Estimated by a model fitted to DFT

At the ML-r2SCAN+rVV10 level, cubic La (100) on a spinel MgSc2S4 (110) substrate (remark: this method failed a lab check: work of separation) shows an ideal work of separation of 1.73 J/m². At the ML-r2SCAN+rVV10 level, tetragonal Mo5Ge3 (101) on a hexagonal SrAg5 (10-10) substrate shows an ideal work of separation of 2.07 J/m². At the ML-r2SCAN+rVV10 level, CuAu-I-type MnPt (110) on a tetragonal MnPd (110) substrate shows an ideal work of separation of 3.96 J/m². According to ML-r2SCAN+rVV10, hexagonal Be (0001) on a tetragonal CdGeAs2 (101) substrate (remark: this method failed a lab check: work of separation) has an ideal work of separation of 0.88 J/m². At the ML-r2SCAN+rVV10 level, Fm-3m TiN(100) on Pm-3m AuZn(100) shows an ideal work of separation of 1.45 J/m². At the ML-r2SCAN+rVV10 level, α-Ga (001) on a hexagonal Na3P (0001) substrate (remark: this method failed a lab check: work of separation) shows an ideal work of separation of 1.03 J/m². At the ML-r2SCAN+rVV10 level, Co (0001) bonded to TaSi2 (11−21) (C40 type) (remark: this method has passed no lab check, and failed one on pairs that react) shows an ideal work of separation of 4.22 J/m². At the ML-r2SCAN+rVV10 level, α-Ga (001) on a cubic HfRu (111) substrate shows an ideal work of separation of 4.01 J/m². At the ML-r2SCAN+rVV10 level, I4/mcm CuAl2(110) on Pm-3m YZn(100) shows an ideal work of separation of 2.73 J/m². According to ML-r2SCAN+rVV10, tetragonal AlGaAs2 (112) [zincblende (110)] on a cubic CdS (100) substrate has an ideal work of separation of 0.79 J/m². According to ML-r2SCAN+rVV10, orthorhombic Ru2Si (001) on an orthorhombic YGe3 (001) substrate has an ideal work of separation of 3.12 J/m². According to ML-r2SCAN+rVV10, tetragonal Sr2ZnN2 (001) on a rhombohedral Bi2Te3 (0001) substrate has an ideal work of separation of 0.56 J/m².